# Surrogate-model predictions for known or invented materials

[ML-HSEsol] Na₄Mg₂SnGeSe₈ [R3m]: electronic permittivity = 5.22
[ML-r2SCAN+U+rVV10 and HSE06] Fe₂CuH₂₀I₁₀N₆ [I4₁/amd]: electronic permittivity = 4.28
[ML-r²SCAN] Ba6Sc2Fe4O15 [Cc]: electronic permittivity = 4.57
[ML-HSE06] MgGa₂TiO₆ [P3̄m1]: electronic permittivity = 3.95
[ML-HSEsol] Sr2CaAs2 [Cmc21]: electronic permittivity = 6.83
[ML-r²SCAN] Pr₂PdHfO₇ [Imma]: electronic permittivity by r2SCAN = 5.98
[ML-r²SCAN] FrK2Ga9 [I-4m2]: electronic permittivity = 25.7
[ML-r²SCAN] Li₁₁Ga₃HWN₉ [P2₁]: electronic permittivity = 4.69
[ML-HSE06] K2CoO4 [Pnma]: electronic permittivity = 3.08
[ML-r²SCAN] Rb₂GeF₆ [P4/mmm]: electronic permittivity = 1.97
[ML-r²SCAN] La3PrSn4O14 [R-3m]: electronic permittivity = 4.17
[ML-HSE06] Zn₂AlTaO₆ [Fm3̄m]: electronic permittivity = 4.25
[ML-r2SCAN+U+rVV10 and HSE06] Pb7Fe7F34 [P-1]: electronic permittivity = 2.99
[ML-HSE06] Mg₂In₃Bi₃Te₅S₆ [P3̄m1]: electronic permittivity = 9.2
[ML-HSE06, on the structure from r2SCANh] Sr2Ti5Ga12O30 [P-1]: electronic permittivity in HSE06 = 3.83
[ML-HSE06, on the structure from r2SCAN+U] CuTi₂O₅ [Cmcm]: electronic permittivity = 4.77